Estimates, from a fitted model

Each compound, then its ML-estimated formation enthalpy [eV/atom]
Pb$_2$Se$_7$Th$_2$: -1.31
Ge$_2$O$_6$Th: -2.71
cubic Sc$_{2.9}$Th$_{0.1}$Co$_5$O$_{12}$ (Ia$\bar{3}$d): -2.34
PaI5: -1.01
N$_2$OPu$_2$: -2.16
PuS$_2$: -1.86
K2U2Te7: -0.97
U$_{0.92}$Ti$_{2.08}$O$_6$: -3.42
CsO$_3$U: -3.16
Th2Mg17: -0.03
Au$_4$Pa: -0.39
Mn$_4$UZr: -0.18
Cr$_3$Na$_{10}$O$_{26}$U$_4$: -2.55
CsNp: 0.14
FeN$_3$Th$_2$: -1.51
Ac$_2$Se$_3$: -2.32
Co$_2$FeNp$_3$Si$_7$: -0.54
Zr0.9U0.1H1.96: -0.56